orthorhombic Ba2OSe (space group Pmn2_1, orthorhombic) by ML-r2SCAN+rVV10 and r2SCAN => largest longitudinal piezoelectric voltage constant 137 mV m/N
tetragonal K2O12P4Zn (space group I-4, tetragonal) by ML-r2SCAN => largest longitudinal piezoelectric voltage constant 95 mV m/N
Cs3Al2InS6 (space group P-4m2) by ML-r2SCAN => largest longitudinal piezoelectric voltage constant 47 mV m/N
triclinic Ga2STe3Zn (space group P1, triclinic) by ML-r2SCAN+rVV10 and r2SCAN => largest longitudinal piezoelectric voltage constant 23 mV m/N